Machine-learning estimates for known or invented materials:

LaMg₃Ga₂ in Cmmm; ML-r2SCAN meta-GGA; estimated E_g: 0.0 eV